Machine-learning estimates, not calculations

formula  theory  remark  work of separation [J/m²]
P-6m2 TaN(10-10) on P63/mmc BaNiO3(10-10)  ML-predicted r2SCAN+rVV10  this method failed a lab check: work of separation  0.47
BiOBr(001) deposited on cubic ZnS(110)  ML-predicted r2SCAN+rVV10  -  0.19
ThGe(100) deposited on cubic SrZrO3(100)  ML-predicted r2SCAN+rVV10  this method failed a lab check: work of separation  2.08
Ti2AlC(0001) deposited on PbI2(0001) [4H polytype]  ML-predicted r2SCAN+rVV10  this method failed a lab check: work of separation  1.37
Ir(100) deposited on Ba2SnO4(001)  ML-predicted r2SCAN+rVV10  this method failed a lab check: work of separation  1.01
AgCd2GaS4(010) deposited on trigonal La2O3(0001)  ML-predicted r2SCAN+rVV10  -  0.92
Co2MnGe(100) deposited on Ru(0001)  ML-predicted r2SCAN+rVV10  -  4.9
NdS(100) deposited on CrB4(101)  ML-predicted r2SCAN+rVV10  -  1.99
MoP(10-11) deposited on RbCaF3(110)  ML-predicted r2SCAN+rVV10  this method failed a lab check: work of separation  0.92
P6422 TaSi2(10-10) on F-43m SiGe(110)  ML-predicted r2SCAN+rVV10  this method failed a lab check: work of separation  2.61
Au(111) deposited on CrGeTe3(0001)  ML-predicted r2SCAN+rVV10  this method failed a lab check: work of separation  0.72
BaNb4O6(001) deposited on SnTe(100)  ML-predicted r2SCAN+rVV10  this method failed a lab check: work of separation  0.77
VIr3(111) deposited on TiSi2(001) (Fddd)  ML-predicted r2SCAN+rVV10  -  5.3
FePt(001) deposited on CrB4(001)  ML-predicted r2SCAN+rVV10  -  4.62
AuBr(001) deposited on SrSi6N8(100)  ML-predicted r2SCAN+rVV10  -  0.39
Ti5Si4(101) deposited on Ir(110)  ML-predicted r2SCAN+rVV10  -  5.8